Learned estimates of DFT results for real and hypothetical materials

Calculations on a CsCl-type HoMg(110)/B1 MgO(100) stack with ML-r2SCAN+rVV10 (remark: this method failed a lab check) yield a W_sep of 0.78 J m⁻².

Calculations on Zr5MgGa2 (I4/mcm) with ML-r2SCAN meta-GGA yield an unscreened plasma frequency of 2.18 eV.

Calculations on substitutional Ti on the Ca site (Ti_Ca) in SrCaZnP2 (Cmc21) with ML-HSE06 hybrid DFT (remark: further charges may be stable) yield a (+1/0) defect level above the top of the valence band of 0.65 eV.

Calculations on the NiNdCo3(010) surface (Cmc21) with ML-r2SCAN meta-GGA yield a work function Φ of 3.04 eV.